GaIn₂MnTi₄ (P4/mmm) by ML-r2SCAN → predicted band gap E_g 0.00 eV
glassy GaAsSbTeS (atomic ratio Ga:As:Sb:Te:S = 19:8:24:37:12) by ML-r²SCAN+D3 (remark: a learned potential made the glass) → energy of formation per atom -0.18 eV/atom
glassy HfNiCH (atomic ratio Hf:Ni:C:H = 19:16:61:4, density 2.580 g/cm³) by ML-r²SCAN+rVV10 (remark: a learned potential made the glass) → ΔE_form 0.06 eV/atom
1L-α-In₂Se₃ (tetrahedral In down)/Ni(111) interface by ML-r²SCAN+rVV10 → work of adhesion W_adh for rigid separation 1.28 J/m²
Ru₂CN₃O₄F₈ (Fdd2) by ML-r2SCAN → ΔE_f -1.24 eV/atom
ThTl6PSe4F7 (P3m1) by ML-r²SCAN+rVV10 → ΔE_f -1.89 eV/atom
AuRh₄Ni₂CoLa₄ (P-1) by ML-r2SCAN → free-carrier plasma frequency 2.07 eV
GaAl₃N₄(010) surface (Cm) by ML-r2SCAN → ionization energy 5.83 eV
Mg2Fe(PO4)2·4H2O (P-1), (100) surface by ML-r²SCAN+U → surface energy 0.50 J/m²
C₄H₆CuN₆Na₂O₄ (P2/c) by ML-r²SCAN+rVV10 and HSE06 → static relative permittivity 4.88
Fm-3m Pt(111) on P-3m1 Ce2N2Se(01-11) by ML-r²SCAN+rVV10 with HSE06 band edges (remark: this method failed a lab check) → n-SBH 0.62 eV
Na(110) on an AlF₃(11−20) substrate by ML-r²SCAN+rVV10 (remark: this method failed a lab check) → reversible work per unit area to separate the interface into two free surfaces 0.48 J/m²
Pt3C (P-3m1), (0001) surface by ML-r2SCAN → workfunction 5.55 eV
glassy TaAsSbSe (atomic ratio Ta:As:Sb:Se = 5:8:9:78) by ML-r²SCAN with HSE06's shift (remark: a learned potential made the glass; this method failed a lab check) → predicted Tauc gap 1.36 eV
Bi₄Na₄Te₂As₂S₃ (P-1) by ML-r²SCAN+rVV10 → m_h 0.46 m0
AuCu₂₀Ta₆Sr₈O₂(210) surface (P4₂/n) by ML-r2SCAN → workfunction 3.12 eV
glassy BN (atomic ratio B:N = 83:17, density 2.414 g/cm³) by ML-r²SCAN+rVV10 (remark: a learned potential made the glass) → ΔE_form -0.13 eV/atom
LaRa₃O₄ (C2/m) by ML-r2SCAN → bulk resistivity at room temperature 41.8 uOhm cm
Ga₄LaNaS₈ (Fddd), lanthanum-site zirconium, in the growth regime where the defect forms most readily by ML-r²SCAN with HSE06 band edges (remark: further charges may be stable) → midgap formation energy 1.08 eV
Er₂La₈Ca₂C₁₅(001) surface (P2/m) by ML-r2SCAN → r2SCAN E_ad(CO) -1.64 eV
RhSbSe₃ (Pnma), rhodium vacancy by ML-r²SCAN with HSE06 band edges (remark: further charges may be stable) → (0/-) level relative to the valence band maximum 0.12 eV
film of V₂AlC(0001) on AlN(10-10) by ML-r²SCAN+rVV10 with HSE06 band edges (remark: this method failed a lab check) → n-SBH 2.51 eV
amorphous Ge38Ga25S31Se6 by an ML model of a learned potential → ρ 4.12 g/cm3
Sb₂SiS₅ (C2/c) by ML-r²SCAN+rVV10 → m_h 1.53 m0